Approximate values from a learned model for known or invented materials.

When the As self-interstitial in BAsO3 (P2_1/c) is calculated with ML-DD-RSH-CAM (remark: further charges may be stable), the (0/1−) charge transition level above the VBM is 4.54 eV.
We ran ML-hybrid DFT (HSE06) on interstitial O in Bi2Pd2O5 (P42/m) (remark: further charges may be stable) and found that its (0/1−) charge transition level above the VBM is 0.86 eV.
When Fe on the In site in AgZnInTe3 (silver zinc indium telluride) (Cm) is calculated with ML-hybrid DFT (HSE06) (remark: further charges may be stable), the (0/1−) charge transition level above the VBM is 0.13 eV.
When O on the Cl site in CdInSnCl5 (cadmium indium tin chloride) (C2/c) is calculated with ML-r2SCAN+rVV10 with HSE06 band edges (remark: further charges may be stable), the (0/1−) charge transition level above the VBM is 0.81 eV.
When N on the O site in Sb2S6O21 (P-1) is calculated with ML-hybrid DFT (HSE06) (remark: further charges may be stable), the (0/1−) charge transition level above the VBM is 1.46 eV.
We ran ML-r2SCAN with HSE06 band edges on an In-on-Ti antisite defect in Mg2In3TiS8 (magnesium indium titanium sulfide) (R-3m) (remark: further charges may be stable) and found that its (0/1−) charge transition level above the VBM is 1.24 eV.
We ran ML-r2SCAN with HSE06 band edges on In on the N site in BaSi7N10 (Pc) (remark: further charges may be stable) and found that its (0/1−) charge transition level above the VBM is 3.51 eV.
When a Se vacancy in Ge4O3Se5 (P2) is calculated with ML-r2SCAN with HSE06 band edges (remark: further charges may be stable), the (0/1−) charge transition level above the VBM is 2.16 eV.
When Li on the Hg site in Hg2GeSiP4 (I-4) is calculated with ML-r2SCAN with HSE06 band edges (remark: further charges may be stable), the (0/1−) charge transition level above the VBM is 0.00 eV.
We ran ML-r2SCAN with HSE06 band edges on a H interstitial defect in Li4AgF5 (lithium silver fluoride) (C2/m) (remark: further charges may be stable) and found that its (0/1−) charge transition level above the VBM is 3.34 eV.
When Sm on Pb's site in TiPb7O16 (Immm) is calculated with ML-r2SCAN with HSE06 band edges (remark: further charges may be stable; 4f levels left out), the (0/1−) charge transition level above the VBM is 0.36 eV.
We ran ML-hybrid DFT (HSE06) on a Se vacancy in K3BSe6 (I4_1md) (remark: further charges may be stable) and found that its (0/1−) charge transition level above the VBM is 1.99 eV.
We ran ML-r2SCAN with HSE06 band edges on the N self-interstitial in SrSi7N10 (Pc) (remark: further charges may be stable) and found that its (0/1−) charge transition level above the VBM is 2.61 eV.
When an Y-on-Se antisite defect in RaY2Se4 (radium yttrium selenide) (R32) is calculated with ML-DD-RSH-CAM (remark: further charges may be stable), the (0/1−) charge transition level above the VBM is 2.79 eV.
When Te on the Cl site in Suzuki-type Na6CdCl8 is calculated with ML-hybrid DFT (HSE06) (remark: further charges may be stable), the (0/1−) charge transition level above the VBM is 2.97 eV.
When Ta on the W site in tungsten(IV) sulfide (WS2) (P6_3/mmc) is calculated with ML-hybrid DFT (HSE06) (remark: further charges may be stable), the (0/1−) charge transition level above the VBM is 0.10 eV.